Compound	Space group	Method	C_abs/V of a small sphere in water (400–700 nm) [μm²/μm³]
Hf4Mg3In	R-3m	ML-DFT (r2SCAN)	14.3
Sn4Au2Ba3	F222	ML-DFT (r2SCAN)	17.1
Al4SnNi3Ca2	P-4m2	ML-DFT (r2SCAN)	22.7
SnRh14Al	P4/mmm	ML-DFT (r2SCAN)	9.4